Learned estimates of DFT results for real and hypothetical materials:

Cu3GaIn2Si3Se12 [P-31m]
functional: ML-r²SCAN
mean electron effective mass: 0.176 electron masses

Ga4In7AlLi4As8Se8 [Pmc2_1]
functional: ML-r²SCAN
formation energy: -0.72 eV per atom